Substitutional niobium on the carbon site in CO4Sr2 [I4/mmm, tetragonal] was studied in ML-r²SCAN with HSE06 band edges (remark: further charges may be stable), where its transition level above valence band (+1/0) equals 3.7 eV.

Within ML-r²SCAN with HSE06 band edges, substitutional tungsten on the tantalum site in BaF7Ta [Pa-3, cubic] (remark: further charges may be stable) is found to have a transition level above valence band (0/-1) of 6.2 eV.

the ZnMgTe (Zn fraction 0.1875)/InGaAs (In fraction 0.8125) interface, strained to GaSb (001) was studied in ML-HSE06+SOC (remark: this method failed a lab check), where its hole barrier from the first layer into the second equals -0.6 eV.

Ga6Mn2P [Pmm2, orthorhombic] was studied in ML-DFT-r2SCAN, where its shear modulus equals 48 GPa.

Within ML-DFT-r2SCAN, the Lu3N4Sc (0 1 0) surface [Cm, monoclinic] is found to have an ionization potential of 3.3 eV.

Be7O8Zn [P3m1, trigonal] was studied in ML-DFT-r2SCAN, where its static dielectric constant equals 7.

Al5GaN4 [R3m, rhombohedral] was studied in ML-DFT-r2SCAN, where its mean linear thermal expansion at 300 K equals 6 ppm/K.

CaF6NaNd [P3, trigonal] was studied in ML-DFT-r2SCAN, where its shear modulus equals 44 GPa.

Within ML-DFT-r2SCAN, crystalline Hf on an amorphous SiO2 substrate (remark: a learned potential made the glass; this method failed a lab check) is found to have an effective work function of 3.7 eV.

Within ML-r²SCAN+rVV10, the Ag(100)–single-layer MoTe2 interface is found to have a unrelaxed work of separation of 0.8 J/m².

Within ML-r²SCAN+rVV10, the (100) surface of BeSiNP [I212121] is found to have a surface energy of 2.1 J/m².

the β-Ga2O3(010)/YRh interface was studied in ML-DFT-r2SCAN, where its interface energy equals -1.8 J/m².

Within ML-HSE06+SOC, In0.375Ga0.625As/Zn0.6875Mg0.3125S0.875Se0.125 on GaAs(001) (remark: this method failed a lab check) is found to have a hole barrier from the first layer into the second of 1.7 eV.

Within ML-DFT-r2SCAN, Ge4MgPt3Sr2 [P-4m2, tetragonal] is found to have a plasma frequency of 4.8 eV.

Within ML-DFT-r2SCAN, Gd2Lu2Nb3PO16 [I-4m2] (temperature: 300) is found to have a mean lattice thermal conductivity with one isotope of each element at 300 K by the Boltzmann equation in r2SCAN of 3.1 W/(m K).

A lithium interstitial in GaIn7P8 [F-43m, cubic] was studied in an ML model of the study of a defect (r²SCAN+rVV10, against HSE06's band edges) (remark: further charges may be stable), where its defect's formation energy in mid-gap, under the growth that favours it equals 0.0 eV.